A fitted model's guesses for real and hypothetical materials (not first-principles results):

formula	space group	functional	result
Pb<sub>2</sub>CuUO<sub>5</sub>	Cmc2<sub>1</sub>	ML-r2SCAN shifted to the HSE06 gap	c-axis refractive index at 589 nm 2.4
Sc8Ru2Al	C2/m	ML-r2SCAN	D(E<sub>F</sub>) with spin-orbit interaction 0.8 per eV per atom
As2SnSe2Te	Cmc21	ML-r2SCAN+rVV10	lattice vibrational free energy at 50 K 22 meV per atom
film of BaTiSi<sub>3</sub>O<sub>9</sub>(11-20) on CaO(100)	-	ML-r2SCAN+rVV10	d<sub>min</sub> (film–substrate) 1.7 angstrom
Ni<sub>3</sub>SiO<sub>5</sub>	R3m	ML-r2SCAN	maximum thickness-mode electromechanical coupling coefficient k_t² 0.3 %
RhSc4Al2	Cmmm	ML-r2SCAN	mean atomic volume 20 Å^3/atom
MgSSe (Se fraction 0.125)/SiGe (Ge fraction 0.125) heterojunction on a (001) GaAs substrate	-	ML-HSE06+SOC	estimated energy gap of MgS<sub>0.875</sub>Se<sub>0.125</sub> 4.1 eV
Sm<sub>2</sub>TiO<sub>4</sub>Te	P-1	ML-r2SCAN shifted to the HSE06 gap	Abbe number (ν<sub>d</sub>) 9
MnSiTeO<sub>6</sub>	P312	ML-r2SCAN+U and HSE06	maximum thickness-mode electromechanical coupling coefficient k_t² 0.0 %
La<sub>2</sub>AgGa<sub>2</sub>	C2/m	ML-r2SCAN	negative ratio of transverse to axial strain 0.31
TiFe<sub>2</sub>Co	P4/nmm	ML-r2SCAN	unscreened free-carrier plasma energy ħω_p 4.0 eV
Mn<sub>2</sub>FeV<sub>3</sub>(SiO<sub>4</sub>)<sub>6</sub>	P1	ML-HSE06	estimated direct band gap 2.0 eV
VPd<sub>5</sub>Mn<sub>2</sub>	Pbam	ML-r2SCAN	degree of transport spin polarisation 24 %
CaS<sub>3</sub>	P-42<sub>1</sub>m	ML-r2SCAN	polaron effective mass m<sub>p</sub>* (holes) 3.0 m_0
Rb<sub>2</sub>YCuC	P4/mmm	ML-r2SCAN	smallest eigenvalue of the unscreened plasma frequency tensor 1.4 eV
P<sub>3</sub>Ge<sub>2</sub>	Cmcm	ML-r2SCAN	hyperbolic bandwidth 0.63 eV